Properties predicted by machine learning for materials that may not exist

Calculations on the CdS (112̄0) (P6₃mc)/Si (110) (Fd3̄m) heterojunction, coincidence cell 3 with ML-r2SCAN+rVV10 with HSE06 band edges yield a valence offset (film less substrate) of -1.51 eV.
Calculations on the ZnSe (110) (F4̄3m)/Cu₃VS₄ (110) (P4̄3m) heterojunction with ML-r2SCAN+rVV10 with HSE06 band edges yield a valence offset (film less substrate) of -0.47 eV.
Calculations on the SrS (100) (Fm3̄m)/KLaO₂ (0001) (R3̄m) heterojunction with ML-r2SCAN+rVV10 with HSE06 band edges yield a valence offset (film less substrate) of -2.44 eV.
With ML-r2SCAN+rVV10 with HSE06 band edges, we obtain for Pm-3m SrZrO3(110) on R3m MoS2(0001) a valence offset (film less substrate) of -1.41 eV.
Calculations on the NiFe₂O₄ (100) (Imma) [spinel (110)]/AlSb (110) (F4̄3m) heterojunction with ML-r2SCAN+rVV10 with HSE06 band edges yield a valence offset (film less substrate) of -1.37 eV.
Calculations on P21/c La2Si2O7(001) on Imma Zn2SnO4(010) [spinel (110)] with ML-r2SCAN+rVV10 with HSE06 band edges yield a valence offset (film less substrate) of -0.74 eV.
With ML-r2SCAN+rVV10 with HSE06 band edges, we obtain for Fm-3m RbCl(100) on Pnma SrCaSn(100) a valence offset (film less substrate) of -5.63 eV.
With ML-r2SCAN+rVV10 with HSE06 band edges, we obtain for the PbF₂ (110) (Fm3̄m)/AlF₃ (101̄4) (R3̄c) heterojunction a valence offset (film less substrate) of 3.30 eV.